(010)-oriented Co3SbO2 surface (Cmcm) by ML-r2SCAN => work function 4.7 eV
CaMg14CoO16 (P4/mmm) by ML-r2SCAN+U => hole effective mass m_h* 10 m_0
Cr5Si3 (I4/mcm), Si and Cr on each other's sites, charge: 0 by ML-r2SCAN => formation energy of a pair of neighbouring anti-site defects 2.0 eV
Fd-3m LuIr2(110) on C2/c SnNb2O6(100) by ML-r2SCAN+rVV10 with HSE06 band edges (remark: this method failed a lab check) => n-SBH 0.4 eV
In (101) in contact with corundum-type Al2O3 (11−20) by ML-r2SCAN+rVV10 with HSE06 band edges => n-SBH 2.8 eV
BaF2 (Fm-3m), selenium substitutional on fluorine by ML-r2SCAN with HSE06 band edges (remark: further charges may be stable) => acceptor ionization energy (0/-) 4.8 eV
Al3AsO6 (C2/c) by ML-r2SCAN => hole effective mass m_h* 3.2 m_0
TlCr(SO4)2 (C2/m) by ML-r2SCAN => electron band mass 7 m_0
single-layer SnS contacted by NiAl (110) by ML-r2SCAN+rVV10 with HSE06 band edges (remark: this method failed a lab check) => n-SBH 1.0 eV
EuZnF7 (P21) by ML-r2SCAN+rVV10 => elastic shear modulus 23 GPa
(20-1)-oriented Y2AlSi2 surface (C2/c) by ML-RPBE => adsorption energy of NH2 calculated with the RPBE functional -0.8 eV
(221)-oriented BaCu2P2Se6 surface (P-1) by ML-r2SCAN+rVV10 => surface energy 0.3 J m⁻²
SiGe (Ge fraction 0.1875)/In0.1875Al0.8125As0.5625P0.4375 heterostructure, (110) orientation, at the in-plane lattice constant of GaAs by ML-HSE06 + spin-orbit coupling (remark: this method failed a lab check) => E_v(first layer) - E_v(second layer) 0.6 eV
YScRuAg (P4mm) by ML-r2SCAN => plasma frequency 4.7 eV
PbTiO3/LaGa0.5Sc0.5O3 heterostructure, (001) orientation, at the in-plane lattice constant of LaAlO3 by an ML model of a dielectric-dependent hybrid + spin-orbit coupling (remark: this method failed a lab check) => E_v(first layer) - E_v(second layer) 1.3 eV
Sr3Ga3NbGe2O14 (P-1) by ML-r2SCANh => estimated E_g 4.9 eV